Hf2ON2(120) slab (#13); ML-DFT-r2SCAN; E_vac − E_VBM 5.27 eV